Read every value below as a machine-learned estimate of what the stated method would give, not as a calculation or measurement. Some random noise has been added.

The short answer is that the surrogate HSE06 binding energy (positive = bound) for neutral defects for a W–Hf defect pair (W<sub>i</sub>–Hf<sub>Si</sub>) in diamond cubic silicon (Fd-3m) is 1.9 eV.
At the surrogate r2SCAN level, the interfacial work of separation (both surfaces relaxed, impurity retained by the one that binds it more strongly) for the interface between TiN(001) and B-terminated MgB2(0001) containing 2.0e14 nitrogen atoms per square centimetre (remark: not checked against measurements) is about 1.17 J m⁻².
For reference, the surrogate HSE06 binding energy (positive if bound) for neutral pair from neutral constituents for Ca_Ge-Cd_Ge in rutile germanium dioxide is about -0.1 eV.
The surrogate HSE06 prediction for the binding energy Eb (positive if bound) for neutral defects of the Nᵢ–Ni_{Hf} pair in HfO₂ (Pca2₁, orthorhombic) is 2.37 eV.
In the case of the Be2As2V complex in Si, the vacancy-dopant cluster binding energy (amount by which the neutral cluster lies below all its isolated neutral parts) from surrogate HSE06 is about 6.6 eV.
For the Co-N pair (CoHf–NO) in m-HfO2, surrogate HSE06 gives the E_bind for neutral pair from neutral constituents (> 0 is attractive) as about 0.81 eV.
